Properties predicted by machine learning for known or invented materials.

When tetragonal Ca4Zn3Sn (P4/mmm) is calculated with ML-r²SCAN, the real part of the dielectric constant at a wavelength of 633 nm is -5.6.